None of the values below was calculated or measured; each is a machine-learned estimate of what the named method would yield. Some random noise has been added.

What does estimated HSE06 give for the binding energy of a single Al adatom paired with Mn at a site normally held by Mo at nearest-neighbour distance in monolayer MoSe2 (remark: all defects neutral)? about 1.2 eV.
For the association energy (energy released on pairing, with all species neutral) of one Li atom in an interstitial position with an interstitial H atom as its nearest neighbour in La2O3, estimated HSE06 yields 1.1 eV.
Estimated HSE06 puts the neutral binding energy (referenced to the two isolated neutral defects, positive if pairing is favoured) for ZnTe containing interstitial Zn and Sc on the Zn sublattice as nearest neighbours at 1.3 eV.
In the estimated HSE06 description of a pair of adjacent defects in GaN (P63mc) comprising a single Li atom replacing Ga and a single Mn interstitial, the defect-pair binding energy (all species neutral, positive for attraction) is 6.14 eV.
